Estimates, from a fitted model

Columns: ML-estimated bandgap [electron-volts]; ML-estimated mean atomic volume [Å³/atom]; ML-estimated enthalpy of formation ΔH_f [eV/atom]; ML-estimated thermal expansion coefficient [10⁻⁶/K]
BaNi3P4S14 1.8, 21.0, -0.62, 15
Cs3Pr10Br21O4 3.7, 30.6, -2.5, 26
CuMn(CAs)4 2.1, 22.1, 0.73, 16
Ba8Al10Rh12O41 2.0, 12.95, -2.4, 9
Cu1.69Ni0.31O 2.4, 12.33, -0.68, 2.5
Te2As2O9 3.9, 13.94, -1.3, 10
BO4YZn [R-3m] 4.9, 11.52, -3.0, 6.3
NiC0.97S0.952As0.952Br0.03 1.2, 16.49, 0.04, 13